According to ML-r2SCAN, LaMg₃Sb₃ in No. 148 has an in-plane (ab) hole effective mass of 0.68 m_0.
At the ML-r2SCAN+rVV10 level, Co(0001) on Ti-ended Ti2AlC(0001) (211 MAX structure) (remark: this method failed a lab check) shows a work of adhesion W_ad (at most 2γ_metal) of 5.0 J m⁻².
According to ML-r2SCAN, Na2RhPS4 in I-4 has a m_e* (∥ ab) of 1.73 m_0.
At the ML-r2SCAN+rVV10 with HSE06 band edges level, the BiInO₃(010)/AgCuS(010) interface, lattice match 2 shows a conduction band discontinuity ΔE_c (positive if higher in BiInO₃) of 0.89 eV.